Estimates, from a fitted model

Columns: ML-estimated band gap energy [eV]; ML-estimated Debye temperature [K]; ML-estimated enthalpy of formation [eV/atom]
Fe1.2Zn0.8SiO4 | 3.34, 520, -2.3
K3Nb2AsO11 [Cc] | 3.61, 340, -2.2
Cu2FeGe0.75Si0.25Se4 | 1.41, 250, -0.34
Zn3As2S8 | 2.39, 270, -0.50
Na0.9In5Cu0.1S8 | 2.06, 250, -0.8
Cu1.9Ag0.1ZnSnSe4 | 1.00, 250, -0.48
NiTaRb2S4 | 1.71, 170, -1.2
InAsS4 | 2.75, 200, -0.35
Rb6PSe5F0.05I0.95 | 2.50, 130, -1.2
CuNdCdSe3 | 1.68, 210, -1.2
CoTa0.03P0.97S | 0.42, 610, -0.62
Cs2TeBr5.92O0.08 | 2.17, 120, -1.2
Ba3Zn5Sc2O11 | 3.78, 390, -2.7
CdAg2SiTe4 | 1.43, 160, -0.21
Zn2SiMo2O10 | 3.67, 380, -2.2
Cr0.2Eu0.8Pd3S4 | 0.76, 260, -0.8